Machine-learning estimates, not calculations

Within surrogate HSE06, the Ti_In-Be_i complex in zinc-blende InP is found to have a binding energy of the neutral pair of 0.44 eV. Sn on the Ga site paired with substitutional Ta on the Ga sublattice in β-Ga2O3 (space group C2/m) was studied in ML-predicted HSE06, where its binding energy for all-neutral constituents equals 0.04 eV. Within ML-estimated HSE06, an As_O substitution beside aluminum in place of one zinc atom in wurtzite ZnO (space group P63mc) (remark: shallow levels aren't counted) is found to have a transition level above valence band (+2/+1) of 0.35 eV. The Al_Mo-Cl_S complex in molybdenite (MoS2) (space group P63/mmc) was studied in ML-predicted HSE06, where its energy gain upon Al_Mo(-1) + Cl_S(+1) → Al_Mo–Cl_S(0) equals 1.02 eV. The Fe_Ge substitutional defect and a vacancy left by a missing O atom on neighbouring sites in rutile GeO2 was studied in ML-HSE06 (remark: shallow levels aren't counted), where its position of the +1/0 level above the VBM equals 2.91 eV. A K_Zr substitution next to an Y_Hf substitution in Hf0.5Zr0.5O2 in hafnia's polar orthorhombic form, with Hf and Zr in alternate (001) planes was studied in ML-HSE06 (remark: shallow levels aren't counted), where its depth of the +1/0 level below the CBM equals 4.92 eV. Within ML-estimated HSE06, N occupying one O site and one As atom in place of a host Hf atom side by side in HfSiO4 (space group I41/amd) (remark: shallow levels aren't counted) is found to have a +6/+4 charge-state transition energy above the VBM of 0.32 eV. Within surrogate HSE06, O substituting for C directly beside N at a site normally held by C in diamond is found to have a neutral-state association energy of 3.74 eV. Within ML-HSE06, the Sr-on-Zr substitution with the Ba_Zr substitutional defect as its nearest neighbour in monoclinic ZrO2 is found to have an energy gain upon Ba_Zr(-2) + Sr_Zr(-2) → Ba_Zr–Sr_Zr(-4) of -0.33 eV. One F atom in an interstitial position and substitutional Ag on the Si site on neighbouring sites in Si2N2O (space group Cmc21) was studied in ML-estimated HSE06, where its binding energy (attraction positive) for Ag_Si(-3) + F_i(-1) → Ag_Si–F_i(-4) equals -0.9 eV. A Be atom occupying an Al site next to a Nb atom occupying an Al site in α-Al2O3 was studied in estimated HSE06, where its complex binding energy for total charge -2 equals -0.17 eV. The La_W-Se_S complex in tungstenite (WS2) (space group P63/mmc) was studied in ML-HSE06, where its binding energy (positive if they attract) (Fermi level at the valence band's top) equals 0.17 eV.